Approximate values from a learned model for real and hypothetical materials.

Calculations on a hexagonal hafnium(101̄0)/hexagonal nickel arsenide (101̄0) stack with ML-r²SCAN+rVV10 (remark: this method failed a lab check) yield a work of separation (WoS) of 3.69 J/m2. Calculations on a film of Os₃Nb on alumina with ML-r²SCAN (remark: a learned potential made the glass; this method failed a lab check) yield an effective metal work function of 4.34 eV. With ML-r²SCAN+U and HSE06, we obtain for Rb₂Co(H₂As₂O₇)₂·2H₂O [#2] an ε(0) of 5.77. With ML-r²SCAN, we obtain for WTiSi (1 0 0) [#62] a surface energy γ of 2.93 J/m2. With ML-r²SCAN, we obtain for TiGeO₄ [#88] (remark: without LO-TO splitting) a top zone-centre optical mode of 806 1/cm. With ML-r²SCAN+rVV10, we obtain for amorphous Al58Ti42 oxynitride with 11% N (remark: a learned potential made the glass) an elastic modulus (E) of 152 GPa. With ML-r²SCAN with hybrid band edges, we obtain for Ge₀.₆La₀.₄O₁.₁N₀.₄₇ on tungsten disulfide monolayer (remark: a learned potential made the glass; this method failed a lab check) a conduction band offset (CBO, Ge₀.₆La₀.₄O₁.₁N₀.₄₇ relative to WS₂) of 1.73 eV. With ML-HSE06 + SOC, we obtain for the In₀.₃₁₂₅Al₀.₄₃₇₅Ga₀.₂₅As₀.₆₂₅Sb₀.₃₇₅/Al₀.₈₁₂₅Ga₀.₁₈₇₅As₀.₄₃₇₅Sb₀.₅₆₂₅ heterojunction, strained to InP (001) (remark: this method failed a lab check) a VBO (In₀.₃₁₂₅Al₀.₄₃₇₅Ga₀.₂₅As₀.₆₂₅Sb₀.₃₇₅ − Al₀.₈₁₂₅Ga₀.₁₈₇₅As₀.₄₃₇₅Sb₀.₅₆₂₅) of 0.10 eV.